Crystal	Space group	Theory	Bulk modulus [GPa]
Ba2Ce2MgSn2O11	C2/c	ML-r2SCAN meta-GGA	130